A fitted model's guesses for materials that may not exist (not first-principles results):

ML-r²SCAN with HSE06 band edges predicts that PdBi2 deposited on AlGaN2 (0001) (remark: this method failed a lab check) has an electron Schottky barrier of 1.47 eV.

ML-r²SCAN with HSE06 band edges predicts that ScSb deposited on Si (110) (remark: this method failed a lab check) has an electron Schottky barrier of 0.46 eV.

ML-r²SCAN with HSE06 band edges gives TaRu deposited on O-terminated diamond (001) (remark: this method failed a lab check) an electron Schottky barrier of 3.12 eV.

ML-r²SCAN with HSE06 band edges predicts that ScZn deposited on Ge (001) (remark: this method failed a lab check) has an electron Schottky barrier of 0.28 eV.